# Values estimated by a neural network for known or invented materials

Formula & Theory & Remark & Valence band discontinuity ΔE$_{v}$ (positive if higher in the first layer) [eV] \\
\hline
In$_{0.125}$Ga$_{0.875}$As/In$_{0.125}$Al$_{0.875}$Sb heterojunction on InP(001) & ML-HSE06 + SOC & this method failed a lab check & -0.38 \\
GaP/In$_{0.25}$Ga$_{0.75}$As heterojunction on GaAs(001) & ML-HSE06 + SOC & this method failed a lab check & -0.39 \\
Al$_{0.5625}$Ga$_{0.4375}$As/ZnSe heterojunction on GaAs(001) & ML-HSE06 + SOC & this method failed a lab check & 0.67 \\
In$_{0.1875}$Ga$_{0.8125}$As$_{0.375}$Sb$_{0.625}$/InAs heterojunction on GaAs$_{0.5625}$Sb$_{0.4375}$(001) & ML-HSE06 + SOC & this method failed a lab check & 0.46 \\